ML estimates.

ML-r²SCAN+rVV10 run on UOTe (P4/nmm) finished: enthalpy of formation = -2.46 eV per atom
ML-r²SCAN+U run on Ti2Sn2Sb2O9 (P-1) finished: enthalpy of formation = -2.19 eV per atom
ML-r²SCAN+rVV10 run on orthorhombic KTi3FeSe7 (P212121) finished: enthalpy of formation = -1.21 eV per atom
ML-r²SCAN+rVV10 run on TiNb5SnTe (Fmmm) finished: enthalpy of formation = -0.24 eV per atom
ML-r²SCAN+rVV10 run on orthorhombic Pb2ZrSe4 (Pbam) finished: enthalpy of formation = -1.01 eV per atom
ML-r²SCAN+rVV10 run on monoclinic Mg2In6Sn (C2/m) finished: enthalpy of formation = -0.01 eV per atom
ML-PBE0 run on triclinic Li2MgMn4Ge2Si6O24 (P-1) finished: enthalpy of formation = -2.44 eV per atom
ML-r²SCAN run on rhombohedral Zr2Zn16Al (R3m) finished: enthalpy of formation = -0.19 eV per atom